Surrogate-model predictions

surrogate r2SCAN+rVV10 predicts that Pm-3n Mo3Ge(100) on P63/mmc InSe(0001) (remark: this method failed a lab check: work of separation) has a work per unit area to separate the interface into two free surfaces of 1.56 J m⁻².
surrogate r2SCAN+rVV10 gives CaCl2(100) with a PbS(100) overlayer a work per unit area to separate the interface into two free surfaces of 0.39 J m⁻².
surrogate r2SCAN+rVV10 gives La(001) on HfO2(110) (polar orthorhombic hafnia structure) (remark: this method failed a lab check: a work of adhesion's change between two substrates) a reversible work per unit area to separate the interface into two free surfaces of 1.85 J m⁻².
surrogate r2SCAN+rVV10 gives MnO2(100) with a WSi2(001) overlayer (remark: this method failed a lab check: work of separation) a work per unit area to separate the interface into two free surfaces of 2.69 J m⁻².